Al8 La3 Y1 (Pma2, #28)
functional: ML-PBEsol
electrical resistivity at 300 K: 58 μΩ·cm

Cu1 Hf6 N4 (R-3m, #166)
functional: ML-r²SCAN
electrical resistivity at 300 K: 56 μΩ·cm

N5 Ta1 Y4 (Immm, #71)
functional: ML-r²SCAN
electrical resistivity at 300 K: 60 μΩ·cm

Hf3InSe (Cmcm)
functional: ML-r²SCAN
electrical resistivity at 300 K: 50 μΩ·cm

Co1 Cr1 Ge1 Mn1 (F-43m, #216)
functional: ML-r²SCAN
electrical resistivity at 300 K: 47 μΩ·cm

As3 Nb1 Ti2 (P-3m1, #164)
functional: ML-r²SCAN
electrical resistivity at 300 K: 57 μΩ·cm

La1 Ru2 Si2 (I4/mmm, #139)
functional: ML-r²SCAN
electrical resistivity at 300 K: 16 μΩ·cm

ScCuSn2 (P4/nmm)
functional: ML-PBEsol with spin–orbit coupling
electrical resistivity at 300 K: 24 μΩ·cm

Al2 Co3 Ge4 (P-3m1, #164)
functional: ML-r²SCAN
electrical resistivity at 300 K: 17 μΩ·cm

HfMg4ZnGa3Ag (R3)
functional: ML-PBEsol
electrical resistivity at 300 K: 22 μΩ·cm

Sr4YbAl4Zn4Ni (Cmcm)
functional: ML-PBEsol with spin–orbit coupling
electrical resistivity at 300 K: 64 μΩ·cm

Au1 Hf1 Ta1 (P4/nmm, #129)
functional: ML-PBEsol
electrical resistivity at 300 K: 22 μΩ·cm